Machine-learning estimates, not calculations

Crystal  Method  Remark  Result
yttrium tetraboride (100) with a niobium diselenide (0001) overlayer  ML-predicted r2SCAN+rVV10  -  separation work 1.51 J/m^2
SrCuAs (11-20) with a tungsten disulfide (0001) overlayer  ML-predicted r2SCAN+rVV10  -  separation work 0.52 J/m^2
film of potassium (110) on bismuth oxide (010)  ML-predicted r2SCAN+rVV10  this method failed a lab check: a work of adhesion's change between two substrates  ideal work of separation (W_sep) 0.7 J/m^2
zinc aluminum selenide (001) with an ErMg (100) overlayer  ML-predicted r2SCAN+rVV10  this method failed a lab check: work of separation  separation work 2.49 J/m^2